Machine-learning estimates, not calculations

NbP(001) (I4_1md)/Hf2Ge(101) (I4/mcm) by surrogate r2SCAN+rVV10 -> W_sep 4.1 J/m2